Machine-learning estimates, not calculations

CsCl-type NdCd(100) covered by C40 TaGe2(10-10)
functional: estimated r2SCAN+rVV10
work of separation: 3 J m-2

wolframite InNbO4(11-1) covered by hexagonal TiSe(10-10)
functional: estimated r2SCAN+rVV10
remark: this method failed a lab check: work of separation
work of separation: 1.5 J m-2

half-Heusler YNiSb(100) covered by rhombohedral TlBiTe2(10-14)
functional: estimated r2SCAN+rVV10
work of separation: 1.6 J m-2

cubic Dy2O3(110) covered by bcc Cr(100)
functional: estimated r2SCAN+rVV10
remark: this method failed a lab check: work of separation
work of separation: 1.9 J m-2